Properties predicted by machine learning for real and hypothetical materials (not calculations):

Zn6BAs7O25 [P-1] | ML-r2SCAN | hole mass 7.3 m_e
SrLaSi4N7 [P63mc] | ML-r2SCAN | hole mass 2.03 m_e
Sc2ZnO4 [Pna2_1] | ML-r2SCAN | hole mass 3.22 m_e
PbIn2CdNa2Br12 [P-1] | ML-r²SCAN+rVV10 | hole mass 3.5 m_e
WMoSe3S [P3m1] | ML-r2SCAN | hole mass 0.94 m_e
InAcBa2O5 [I4/mcm] | ML-r2SCAN | hole mass 1.52 m_e
C10H5BrF6O3S [P-1] | ML-r²SCAN+rVV10 | hole mass 8.5 m_e
PdRb2Te3O12 [R-3m] | ML-r2SCAN | hole mass 3.7 m_e
Na2Y6FeCo4F31 [I4/m] | ML-r²SCAN+U | hole mass 48 m_e
ordered W0.5Mo0.5O2 [Pmc2_1] | ML-r²SCAN+U | hole mass 1.78 m_e
Ga2SrSiO6 [C2/c] | ML-r2SCAN | hole mass 3.7 m_e
bromine(I) fluoride (BrF) [Cmcm] | ML-r²SCAN+rVV10 | hole mass 1.43 m_e
Pb3TeO6 [P2_1/c] | ML-r²SCAN+rVV10 | hole mass 1.90 m_e
MnTl2KCl6 [P4/ncc] | ML-r²SCAN+U+rVV10 | hole mass 2.06 m_e
Sc2SiO7C [P-1] | ML-r2SCAN | hole mass 5.5 m_e
InNi2Ti2Sb [I-42d] | ML-r²SCAN, without spin-orbit coupling, averaged at 300 K, over all directions | mean hole mass 1.54 mₑ
B3H10ClN3S [P-1] | ML-r²SCAN+rVV10 | hole mass 7.6 m_e
TlHF2 [I4/mcm] | ML-r²SCAN+rVV10 | hole mass 0.93 m_e
Cs2Hf3As2Se7S7 [Ccce] | ML-r2SCAN | hole mass 1.87 m_e
GaBa2AsTe5 [Cmc2_1] | ML-r²SCAN+rVV10 | hole mass 0.64 m_e
N5H16RhO3Cl6 [R32] | ML-r²SCAN+rVV10 | hole mass 8.1 m_e
HfNa2F4Cl2 [C2/m] | ML-r²SCAN+rVV10 | hole mass 3.09 m_e
Zn2Nb4Ti2CaLi4O19 [Cc] | ML-r2SCAN | hole mass 4.1 m_e
C6H4CsNO3 [P2_1/c] | ML-r²SCAN+rVV10 | hole mass 11.9 m_e